Rough figures, taken from calculations and perturbed at random

Within approximate HSE06, the N_O substitutional defect in the first coordination shell of a single Si atom replacing Ge in α-quartz GeO2 (P3121) (remark: the host may rearrange around N_O–Si_Ge(+2)) is found to have a +2/+1 level relative to the VBM of 0.93 eV.
Within approximate HSE06, Li at a Zn site next to substitutional Li on the Zn sublattice in InGaZnO4 (P2/m) (an ordered alloy) (remark: the host may rearrange around Li_Zn–Li_Zn(+1); a lower state of Li_Zn–Li_Zn(+1) may be missing; the host may rearrange around Li_Zn–Li_Zn(0)) is found to have a transition level above valence band (+1/0) of 0.95 eV.
The nearest-neighbour configuration of Ga at a site normally held by Zr and substitutional Ga on the Zr site in monoclinic ZrO2 was studied in approximate HSE06, where its ε(0/-2) referenced to the valence band edge equals 2.06 eV.
An In vacancy in In0.5Ga0.5As, with In and Ga in alternate (001) planes (the real alloy is mostly random) was studied in approximate HSE06 (remark: v_In can rearrange into a lower defect), where its position of the -1/-2 level above the VBM equals 0.3 eV.
Within approximate HSE06, the Al_C-C_i complex in diamond is found to have a ε(-1/-2) referenced to the valence band edge of 3.72 eV.
A V_Hf vacancy beside W on the Hf site in Hf0.5Zr0.5O2 in hafnia's polar orthorhombic form, with Hf and Zr in alternate (001) planes was studied in approximate HSE06 (remark: W_Hf–v_Hf(-4) may not be converged; W_Hf–v_Hf(-5) may not be converged; W_Hf–v_Hf can rearrange into a lower defect; a level of W_Hf–v_Hf may be missing), where its ε(-4/-5) above the valence band maximum equals 4.87 eV.
Within approximate HSE06, Si replacing a Hf atom paired with Ti in place of one Hf atom in hafnon (HfSiO4) is found to have a E(+1/0) − E_VBM of 0.11 eV.
Within approximate HSE06, the 1NN complex of S at a site normally held by O with Sn substituting for Si in α-quartz SiO2 (P3221) is found to have an energy of the +1/0 transition above the valence band top of 1.74 eV.
Within approximate HSE06, Sc on Si's site next to interstitial H in 4H-SiC is found to have a thermodynamic 0/-2 level above the valence band of 2.35 eV.
Within approximate HSE06, Mg on Si's site next to Si on N's site in β-Si3N4 (P63/m) is found to have a -2/-3 ionization level above the VBM of 4.55 eV.
S in place of one O atom paired with Ti substituting for Hf in m-HfO2 was studied in approximate HSE06, where its transition level above valence band (-1/-2) equals 5.25 eV.
A single Zn atom replacing Ga and Sn at a site normally held by Ga on neighbouring sites in β-Ga2O3 was studied in approximate HSE06, where its energy of the +1/0 transition above the valence band top equals 0.36 eV.
A rhenium atom occupying a tungsten site beside oxygen replacing a selenium atom in bulk 2H-WSe2 was studied in approximate HSE06, where its E(0/-1) − E_VBM equals 1.34 eV.
The Zr-on-La substitution and a single Sr atom replacing La on neighbouring sites in hexagonal La2O3 was studied in approximate HSE06 (remark: the host may rearrange around Sr_La–Zr_La(+1)), where its thermodynamic +1/0 level above the valence band equals 0.84 eV.
The nearest-neighbour configuration of a single Al atom replacing In and a single Mg atom replacing In in bixbyite In2O3 (Ia-3) was studied in approximate HSE06 (remark: the host may rearrange around Al_In–Mg_In(+1); the host may rearrange around Al_In–Mg_In(+2)), where its energy of the +2/+1 transition above the valence band top equals 0.64 eV.
Within approximate HSE06, a vacant B site next to an extra, interstitial H atom in BN (F-43m) is found to have a transition level above valence band (+1/0) of 0.8 eV.
Ca on Ga's site next to Li on Ga's site in wurtzite GaN was studied in approximate HSE06, where its thermodynamic -2/-3 level above the valence band equals 2.22 eV.
Substitutional Ga on the Si site with a single Au atom replacing Si as its nearest neighbour in silicon was studied in approximate HSE06 (remark: at or just beyond a band edge in HSE06), where its energy of the +2/+1 transition above the valence band top equals -0.06 eV.
Within approximate HSE06, Cu at a site normally held by Zn as a nearest neighbour of an interstitial H atom in wurtzite ZnO is found to have a +1/0 thermodynamic level (from VBM) of 1.68 eV.
Within approximate HSE06, the 1NN complex of B at a site normally held by Be with B on the Be sublattice in wurtzite BeO is found to have a transition level above valence band (+2/0) of 6.18 eV.
The Ca-on-La substitution paired with the Ca_La substitutional defect at nearest-neighbour distance in rhombohedral LaAlO3 was studied in approximate HSE06, where its transition level above valence band (-1/-2) equals 0.85 eV.
The Ca_Y-Ge_Y complex in bixbyite Y2O3 was studied in approximate HSE06 (remark: some electrons of Ca_Y–Ge_Y(-3) may be the host's own), where its -2/-3 level, VBM-referenced equals 4.98 eV.
A vacancy on the N sublattice with one H atom in an interstitial position as its nearest neighbour in orthorhombic Si2N2O was studied in approximate HSE06 (remark: v_N–H_i(0) can rearrange into a lower defect; v_N–H_i can rearrange into a lower defect), where its ε(+2/0) referenced to the valence band edge equals 2.06 eV.
Within approximate HSE06, a complex of Ge substituting for Al and an empty Al lattice site at nearest-neighbour separation in wurtzite AlN is found to have a location of ε(+2/+1) above the valence band edge of -0.12 eV.